# Predictions of a model fitted to DFT for materials that may not exist

formula & theory & electron Schottky barrier [eV] \\
\hline
Ni(111) on PbWO4(001) (scheelite structure) & ML-r2SCAN+rVV10 with HSE06 band edges & 1.58 \\
Pd(001) on LiCl(110) (rock salt structure) & ML-r2SCAN+rVV10 with HSE06 band edges & 4.14 \\
Al3Sc(111) on top of Y2Si2O7(111) & ML-r2SCAN+rVV10 with HSE06 band edges & 1.93 \\
Cu(111) on top of Zr-terminated SrZrO3(010) & ML-r2SCAN+rVV10 with HSE06 band edges & 2.06 \\
RuAl(110) on top of CaSnO3(001) & ML-r2SCAN+rVV10 with HSE06 band edges & 0.55 \\
CoAl(110) on top of anatase-type TiO2(101) & ML-r2SCAN+rVV10 with HSE06 band edges & 0.14 \\
In(101) on top of YAlO3(100) & ML-r2SCAN+rVV10 with HSE06 band edges & 2.94 \\
Pt(001) on top of CaTiO3(001) & ML-r2SCAN+rVV10 with HSE06 band edges & 0.82 \\